Surrogate-model predictions for known or invented materials

At the ML-r2SCAN level, the (100) GeSnC2 surface [#115] shows a surface formation energy of 1.74 J/m2.
According to ML-r2SCAN, a-SiO2 with a Re3Ag overlayer (remark: a learned potential made the glass) has an unrelaxed interfacial separation energy per unit area of 0.55 J/m2.
At the ML-r2SCAN+rVV10 level, CoAl(110) on LaScO3(010) (orthorhombic perovskite structure) (remark: this method failed a lab check) shows an interfacial cleavage energy of 1.44 J/m2.
At the ML-r2SCAN+rVV10 level, the (-111) GdSmLi2O4 surface [#2] (remark: 4f levels left out) shows an IP of 4.83 eV.
At the ML-r2SCAN+rVV10 level, α-Ti3SiC2 (10-12) with a tetragonal BaO2 (001) overlayer (remark: this method failed a lab check) shows a work of separation (WoS) of 4.48 J/m2.
According to ML-r2SCAN+rVV10 with HSE06 band edges, monolayer SnS on a HfN (100) electrode (remark: this method failed a lab check) has a Φ_Bn of 0.52 eV.
According to ML-r2SCAN+rVV10 with HSE06 band edges, the interface between Pt (001) and rutile-structured TiO2 (101) has a Φ_Bn of 0.95 eV.
At the ML-r2SCAN level, Mg2CaLi2Na2BaP4 [#26] shows a m_h of 0.65 mₑ.
At the ML-r2SCAN level, a-ZrO2 with a NiZr overlayer, with 4.5 interfacial O atoms per nm² (remark: a learned potential made the glass; this method failed a lab check) shows an effective work function (EWF) of 3.66 eV.
At the ML-r2SCAN+rVV10 level, glassy InNbGeSe (atomic ratio In:Nb:Ge:Se = 43:17:13:27) (remark: a learned potential made the glass) shows a mass density (ρ) of 6.29 g/cm3.
According to ML-r2SCAN+rVV10, glassy In–Ta–Zn–O (13.7 at.% In, 12.6 at.% Ta, 10.8 at.% Zn and 62.9 at.% O) (remark: a learned potential made the glass) has a modulus of elasticity of 100 GPa.
At the ML-r2SCAN level, the BP (001)/Mo3Si interface shows an interface energy E_int of 1.79 J/m2.